{"compound": "AgLuS2", "space_group": "P63/mmc", "system": "at 300 K", "method": "ML-r2SCAN+rVV10", "heat capacity weighted anharmonic linewidth percent of frequency": 3.99}
{"compound": "AlVO4 (aluminum orthovanadate)", "space_group": "P-6m2", "system": "at 300 K", "method": "ML-DFT (r2SCAN)", "heat capacity weighted anharmonic linewidth percent of frequency": 2.40}
{"compound": "SbOCl (antimony(III) oxychloride)", "space_group": "Pnma", "system": "at 300 K", "method": "ML-DFT (r2SCAN)", "heat capacity weighted anharmonic linewidth percent of frequency": 3.96}
{"compound": "B2SeS2", "space_group": "R3m", "system": "at 300 K", "method": "ML-r2SCAN+rVV10", "heat capacity weighted anharmonic linewidth percent of frequency": 0.46}
{"compound": "ordered Mg0.15Zn0.1Cd0.45Hg0.3Te", "space_group": "P21/c", "system": "at 300 K", "method": "ML-r2SCAN+rVV10", "heat capacity weighted anharmonic linewidth percent of frequency": 5.54}
{"compound": "ordered Mg0.75Cd0.25S", "space_group": "P-43m", "system": "at 300 K", "method": "ML-DFT (r2SCAN)", "heat capacity weighted anharmonic linewidth percent of frequency": 0.89}
{"compound": "Be3Cd2Se3O2", "space_group": "I-42m", "system": "at 300 K", "method": "ML-DFT (r2SCAN)", "heat capacity weighted anharmonic linewidth percent of frequency": 1.91}
{"compound": "C4H2O4Pb", "space_group": "P21/c", "system": "at 300 K", "method": "ML-DFT (r2SCAN)", "heat capacity weighted anharmonic linewidth percent of frequency": 6.33}
{"compound": "InCrKF6", "space_group": "P312", "system": "at 300 K", "method": "ML-r2SCAN+U", "heat capacity weighted anharmonic linewidth percent of frequency": 5.57}
{"compound": "KHg2O2I", "space_group": "P6222", "system": "at 300 K", "method": "ML-r2SCAN+rVV10", "heat capacity weighted anharmonic linewidth percent of frequency": 4.98}
{"compound": "Mn2CrAsO6", "space_group": "P21/c", "system": "at 300 K", "method": "ML-r2SCAN+U", "heat capacity weighted anharmonic linewidth percent of frequency": 2.54}
{"compound": "Sr2ZrNiO5", "space_group": "Pnma", "system": "at 300 K", "method": "ML-r2SCAN+U", "heat capacity weighted anharmonic linewidth percent of frequency": 3.51}
{"compound": "Ga2N24C", "space_group": "P-4n2", "system": "at 300 K", "method": "ML-DFT (r2SCAN)", "heat capacity weighted anharmonic linewidth percent of frequency": 5.70}
{"compound": "BeCuB4C4", "space_group": "P21/c", "system": "at 300 K", "method": "ML-DFT (r2SCAN)", "heat capacity weighted anharmonic linewidth percent of frequency": 0.79}
{"compound": "Zn2GeSeS2", "space_group": "P3", "system": "at 300 K", "method": "ML-DFT (r2SCAN)", "heat capacity weighted anharmonic linewidth percent of frequency": 1.78}
{"compound": "CdGa2SiAs4", "space_group": "I-4", "system": "at 300 K", "method": "ML-r2SCAN+rVV10", "heat capacity weighted anharmonic linewidth percent of frequency": 0.67}
{"compound": "Ag2SbLiO2Se2", "space_group": "C2", "system": "at 300 K", "method": "ML-r2SCAN+rVV10", "heat capacity weighted anharmonic linewidth percent of frequency": 7.03}
{"compound": "SrZn2SiSnP9", "space_group": "I-4", "system": "at 300 K", "method": "ML-DFT (r2SCAN)", "heat capacity weighted anharmonic linewidth percent of frequency": 1.94}
{"compound": "TmLa2O4I", "space_group": "Imm2", "system": "at 300 K", "method": "ML-DFT (r2SCAN)", "heat capacity weighted anharmonic linewidth percent of frequency": 2.11}
{"compound": "LiIn(SO4)2", "space_group": "P1", "system": "at 300 K", "method": "ML-DFT (r2SCAN)", "heat capacity weighted anharmonic linewidth percent of frequency": 4.65}
{"compound": "SrGaSnH", "space_group": "P3m1", "system": "at 300 K", "method": "ML-DFT (r2SCAN)", "heat capacity weighted anharmonic linewidth percent of frequency": 1.14}
{"compound": "CoNbTiO6", "space_group": "Cm", "system": "at 300 K", "method": "ML-r2SCAN+U", "heat capacity weighted anharmonic linewidth percent of frequency": 1.95}
{"compound": "Ba3Bi2IrO9", "space_group": "P-1", "system": "at 300 K", "method": "ML-DFT (r2SCAN)", "heat capacity weighted anharmonic linewidth percent of frequency": 7.13}
{"compound": "Lu3Ga2SiSe3F9", "space_group": "Pc", "system": "at 300 K", "method": "ML-DFT (r2SCAN)", "heat capacity weighted anharmonic linewidth percent of frequency": 4.60}
{"compound": "ordered In0.75Al0.25P", "space_group": "P-43m", "system": "at 300 K", "method": "ML-r2SCAN+rVV10", "heat capacity weighted anharmonic linewidth percent of frequency": 0.50}
{"compound": "BeFeSeF3", "space_group": "P21/m", "system": "at 300 K", "method": "ML-DFT (r2SCAN)", "heat capacity weighted anharmonic linewidth percent of frequency": 3.51}
{"compound": "HgGa2SeS3", "space_group": "P1", "system": "at 300 K", "method": "ML-r2SCAN+rVV10", "heat capacity weighted anharmonic linewidth percent of frequency": 2.03}
{"compound": "La6TeWCl6O12", "space_group": "C2/c", "system": "at 300 K", "method": "ML-r2SCAN+U", "heat capacity weighted anharmonic linewidth percent of frequency": 3.29}
{"compound": "CsSc3Al2Cu4S10", "space_group": "Cmcm", "system": "at 300 K", "method": "ML-DFT (r2SCAN)", "heat capacity weighted anharmonic linewidth percent of frequency": 3.49}
{"compound": "ScSb (scandium monoantimonide)", "space_group": "F-43m", "system": "at 300 K", "method": "ML-r2SCAN+rVV10", "heat capacity weighted anharmonic linewidth percent of frequency": 1.23}
{"compound": "Ba14Ra2ThTi8Sn7O48", "space_group": "P-1", "system": "at 300 K", "method": "ML-DFT (r2SCAN)", "heat capacity weighted anharmonic linewidth percent of frequency": 2.82}
{"compound": "Fr2PuCuBr9", "space_group": "P-1", "system": "at 300 K", "method": "ML-r2SCAN+U+rVV10", "heat capacity weighted anharmonic linewidth percent of frequency": 6.57}